# Surrogate-model predictions for known or invented materials (not calculations)

With an ML model of the study of adsorption in HSE06 (starting from r²SCAN+rVV10's structures), we obtain for the (130) face of Sr3As2 (Cmcm) an adsorption energy of S by HSE06 of -1.53 eV.
Calculations on a-Hf0.62Sr0.31Ta0.07O1.725 with ML-r²SCAN+rVV10 (remark: a learned potential made the glass) yield a Young's modulus of 103 GPa.
Calculations on Yb3Ti2AlO10 (P212121) with ML-r²SCAN yield a shear modulus of 88 GPa.
With ML-r²SCAN with HSE06 band edges, we obtain for magnesium incorporated on the erbium sublattice in ErMoO4Cl (C2/m) (remark: further charges may be stable; 4f levels left out) a transition level above valence band (+1/0) of 0.49 eV.
Calculations on an interstitial scandium atom in YOF (R-3m) with an ML model of the study of a defect (r²SCAN, against HSE06's band edges) (remark: further charges may be stable) yield a defect's formation energy in mid-gap, under the growth that favours it of 0.44 eV.
With ML-r²SCAN, we obtain for a-Zn0.49Si0.44Ge0.07O1.51 (remark: a learned potential made the glass) a static dielectric constant of 7.7.
With ML-r²SCAN with hybrid band edges, we obtain for a-Zr0.6Sc0.4O1.8 on top of GaN (remark: a learned potential made the glass; this method failed a lab check) an electron barrier of 1.47 eV.
Calculations on a film of RbF(100) (Fm-3m) on Mg3P2(110) (Ia-3) with ML-r²SCAN+rVV10 with HSE06 band edges yield a valence offset (film less substrate) of -5.06 eV.
Calculations on nickel incorporated on the gallium sublattice in CaGaON (Pca21) with ML-HSE (remark: further charges may be stable) yield a transition level above valence band (+1/0) of 0.32 eV.
With ML-GGA-PBEsol, we obtain for the (111) surface of Ni6PtO8 (Fm-3m) a surface energy of 1.74 J/m2.
With ML-r²SCAN, we obtain for Co2AuGa4 (R-3m) a bulk modulus of 125 GPa.
Calculations on nickel incorporated on the gallium sublattice in CuGaSeS (I212121) with an ML model of the study of a defect (r²SCAN, against HSE06's band edges) (remark: further charges may be stable) yield a defect's formation energy in mid-gap, under the growth that favours it of 0.18 eV.
With ML-PBEsol with spin–orbit coupling, we obtain for La2PtIn3 (P63/mmc) a phonon-limited resistivity at 300 K of 73 μΩ cm.
With an ML model of the study of adsorption in HSE06 (starting from r²SCAN+rVV10's structures), we obtain for the (121) face of GdCsO3 (Pnma) an adsorption energy of CO by HSE06 of -0.82 eV.
With ML-HSE, we obtain for a-Mg0.67Ge0.33O1.33 (remark: a learned potential made the glass) a predicted gap with tail states of 4.54 eV.
With ML-r²SCAN, we obtain for WYNi6 (P4/mmm) a shear modulus of 79 GPa.